| compound | symmetry | case | functional | remark | result |
|---|---|---|---|---|---|
| amorphous Si96B4 oxynitride with 45% N | - | - | ML-r²SCAN | a learned potential made the glass | static dielectric constant 5.8 |
| ScPdPtIn | I-4m2 | - | ML-r²SCAN | - | plasma frequency 3.0 eV |
| TiV4O6 | P2_1/m | - | ML-r2SCAN+U | - | energy of formation -2.5 eV/atom |
| FePtP6 | P2/c | calculated at 300 K | ML-r²SCAN | - | isotopically pure lattice thermal conductivity 25 W/(m K) |
| C2/m Ni3Sn4(100) on Immm Ba2PdO3(001) | - | - | ML-r2SCAN+rVV10 | this method failed a lab check | work of separation 1.4 J/m² |
| Cu2AlBTe4 | I-4 | - | ML-HSE06 | - | estimated band gap 1.9 eV |
| C14H13ClF4I2O | P-1 | - | ML-r2SCAN+rVV10 | - | hole mass 8 m_e |
| In3Sb14C8(1 1 1) | P-1 | - | ML-r²SCAN | - | work function 4.4 eV |
| gallium nitride covered by BaSrO (Ba content 60%) | - | - | ML-r2SCAN with hybrid band edges | a learned potential made the glass; this method failed a lab check | electron barrier 0.7 eV |
| Ca4Be2H7Br2N | P-1 | - | ML-r2SCAN+rVV10 | - | mean electron mass 1.1 m_e |
| SrBiO(AsO4) | P-1 | As vacancy, in the growth that favours it most | ML-r2SCAN with HSE06 band edges | further charges may be stable | formation energy with Fermi level in mid gap 5.0 eV |
| YSi2Al2 | I4/mmm | - | ML-r²SCAN | - | plasma frequency 5.5 eV |
| FePd4Au(1 3 0) | Pmmm | - | ML-r²SCAN | - | surface energy 1.5 J/m2 |
| ordered Zr0.5Ti0.5Be2 | P6/mmm | - | ML-r²SCAN | - | energy of formation -0.2 eV/atom |
| CsNa2TlInSb5 | Imm2 | - | ML-r2SCAN+rVV10 | - | energy of formation -0.4 eV/atom |
| zinc(II) fluoride (ZnF2) | P4_2/mnm | H_i defect | ML-DD-RSH-CAM | further charges may be stable | transition level above valence band (+1/0) 8.1 eV |
| FeNb3O9 | Pmc2_1 | - | ML-r²SCAN | without LO-TO splitting | top optical phonon 930 cm-1 |
| Mo3Ta electrode on zirconia | - | - | ML-r²SCAN | a learned potential made the glass | unrelaxed work of separation 3.1 J/m² |
| ordered Cd0.25Zn0.75Se | Pmn2_1 | - | ML-r²SCAN | - | bulk modulus 61 GPa |
| MgSc3S4 | I4/mmm | interstitial sulfur diffusion, path: the easiest | ML-r2SCAN on a learned potential's paths | - | migration barrier 0.4 eV |
| RbNaTe5 | Cm | V_Rb migration, ion charge: 2, path: the easiest | ML-r2SCAN+rVV10 on a learned potential's paths | - | migration barrier 0.7 eV |
| Al2InGaN4 | Aea2 | - | ML-r²SCAN | - | mean electron mass 0.25 m_e |
| K3B3Ga4(GaH)4·2H2O | Cmc2_1 | - | ML-r²SCAN | without LO-TO splitting | top optical phonon 2593 cm-1 |
| Sr2Y2O5 | C2/m | Cl_O defect | ML-HSE06 | further charges may be stable | transition level above valence band (+1/0) 4.9 eV |
| P3SbS6(11-20) | R3m | - | ML-RPBE | - | adsorption energy of H by RPBE 0.4 eV |
| triclinic In4Sn3O12(001)/monoclinic magnesium metavanadate (201) | - | - | ML-r2SCAN+rVV10 | this method failed a lab check | work of separation 1.1 J/m² |
| YLu2H2O3F | F-43m | - | ML-r²SCAN | - | mean electron mass 1.1 m_e |
| AlThF7(1 2 0) | P2_12_12_1 | - | ML-r²SCAN | - | ionization energy 9.7 eV |
| AgAlGeSiP4(1 1 2) | I-4 | - | ML-r2SCAN+rVV10 | - | ionization energy 5.5 eV |
| SrSb2 | Pc | - | ML-r2SCAN+rVV10 | - | mean lattice thermal conductivity with one isotope of each element at 300 K by the Boltzmann equation in r2SCAN 0.8 W/(m K) |
| Si0.55Sc0.25La0.2Ox glass | - | - | ML-r²SCAN | a learned potential made the glass | formation energy -3.3 eV/atom |
| Sc0.57Sr0.39Si0.04Ox glass | - | - | ML-r²SCAN | a learned potential made the glass | formation energy -3.3 eV/atom |